These calculated values have been blurred a little, so none is exact.

The approximate PBE0 functional places the transition level above valence band (+4/+3) for the N-Zn pair (N_O–Zn_Ga) in indium gallium zinc oxide (InGaZnO4) (P2/m, an ordered alloy) (remark: the host may rearrange around N_O–Zn_Ga(+4); N_O–Zn_Ga(+4) may not be converged; N_O–Zn_Ga(+3) may not be converged) at about 1.8 eV.
In the approximate HSE description of a vacancy on the O sublattice in hafnium zirconate (HfZrO4) (Pc, an ordered alloy), the transition level above valence band (+1/0) is 3.39 eV.
What does approximate r²SCAN give for the transition level above valence band (+7/+5) of the N-vacancy pair (N_O–V_O) in hafnium zirconate (HfZrO4) (Pc, an ordered alloy) (remark: the host may rearrange around N_O–v_O(+7); N_O–v_O(+7) may not be converged; N_O–v_O(+5) may not be converged; a level of N_O–v_O may be missing)? about 0.51 eV.
In the approximate HSE description of the N-F pair (N_O–F_i) in α-quartz silicon(IV) oxide (remark: N_O–F_i can rearrange into a lower defect), the transition level above valence band (+1/0) is about 2.12 eV.
As for the Ge-vacancy pair (Ge_Zr–V_O) in baddeleyite (zirconium(IV) oxide), the transition level above valence band (0/-1) with approximate r²SCAN comes out at about 3.09 eV.
For the transition level above valence band (+4/+3) for the N-N pair (N_O–N_O) in m-zirconium(IV) oxide, the approximate HSE value is about 1.6 eV.
Our approximate r²SCAN estimate of the transition level above valence band (+4/+3) for the C-Ga pair (C_O–Ga_Al) in sapphire (aluminum(III) oxide) (remark: C_O–Ga_Al(+4) may not be converged) is about 0.57 eV.
The predicted transition level above valence band (+1/0) for the Ga-Y pair (Ga_Al–Y_Al) in corundum (aluminum(III) oxide), using approximate HSE, is about 0.64 eV.
Approximate HSE predicts the transition level above valence band (+2/0) for the B-F pair (B_Si–F_C) in 4H-carborundum (P6_3mc) to be about 2.32 eV.
Approximate HSE predicts the transition level above valence band (0/-1) for the Ti-H pair (Ti_Al–H_i) in sapphire (aluminum(III) oxide) to be 5.48 eV.
